Mn2MoTa3 in R-3m; ML-r2SCAN, quasi-harmonic to first order; mean linear thermal expansion at 300 K by r2SCAN 5.9 10⁻⁶/K
Cu8GaHf3BO13 in P222_1, Hf_{i} migration, ion charge: 2, path: the easiest; ML-HSE06 on a learned potential's paths; migration barrier 1.67 eV